Estimated by a model fitted to DFT

With surrogate r2SCAN+rVV10, we obtain for tetragonal Pt$_3$Ge(101) grown on cubic LaMg$_2$(111) an interfacial work of separation of 3.8 J/m2. Calculations on bcc Mo(100) grown on orthorhombic Rb$_2$PtS$_2$(001) with surrogate r2SCAN+rVV10 (remark: this method failed a lab check: work of separation) yield an interfacial work of separation of 0.4 J/m2. Calculations on orthorhombic Hf$_3$AlN(001) grown on orthorhombic FeSe$_2$(001) with surrogate r2SCAN+rVV10 (remark: this method failed a lab check: work of separation) yield an interfacial work of separation of 2.9 J/m2. With surrogate r2SCAN+rVV10, we obtain for cubic Mo$_3$Ge(100) grown on tetragonal Rb$_2$CaH$_4$(001) (remark: this method failed a lab check: work of separation) an interfacial work of separation of 0.9 J/m2. Calculations on fcc Pb(111) grown on orthorhombic PbZrO$_3$(011) with surrogate r2SCAN+rVV10 (remark: this method failed a lab check: work of separation) yield an interfacial work of separation of 0.5 J/m2. Calculations on Pmmn CuTe(001) on P-3m1 CaI2(0001) with surrogate r2SCAN+rVV10 (remark: this method failed a lab check: work of separation) yield an interfacial work of separation of 0.2 J/m2. Calculations on cubic Pd$_{13}$Te$_3$(111) grown on cubic C(111) with surrogate r2SCAN+rVV10 (remark: this method failed a lab check: work of separation) yield an interfacial work of separation of 3.8 J/m2. Calculations on monoclinic NbTe$_2$(20-1) grown on rhombohedral RbPrSe$_2$(10-14) with surrogate r2SCAN+rVV10 (remark: this method failed a lab check: work of separation) yield an interfacial work of separation of 0.4 J/m2.